Estimates, from a fitted model

# ML-estimated total thermal conductivity [W/mK]; ML-estimated formation enthalpy [eV/atom]; ML-estimated Debye temperature [K]; ML-estimated melting point [kelvins]; ML-estimated Young modulus [GPa]
BaBi6P3.97V0.03O20: 1.47 -2.1 306 1314 92
Li3Mg2SbO6: 3.77 -2.4 637 1818 177
PdRh2: 106 0.02 419 1941 278
La2PrI9: 0.491 -1.7 140 993 29.4
Ba5ZrHf2BrN7: 1.56 -1.5 256 1765 91
DyFe4As12: 2.85 -0.37 414 1370 202
CsCd4P3: 1.45 -0.30 210 1102 49.0
BaMg5S6: 2.30 -1.8 391 1830 87
PrNiSb: 7.3 -0.9 250 1553 99
Cu0.792Tl0.088Ag0.1AlTe2: 2.20 -0.45 214 1162 55
Na3CrS3: 1.65 -1.2 295 1139 40.8
SiRu3O8: 11.3 -1.5 575 1637 257
Pb0.93Sn0.07O: 1.61 -1.2 171 1039 43.8
Cu0.7425Tl0.0075Ag0.2InTe2: 1.82 -0.32 185 999 47.9
Sr18Si2Sn7: 0.68 -0.60 204 1473 40.1
Zr1.12Ir0.98Ge0.009Sb0.891: 8.5 -1.0 289 2137 184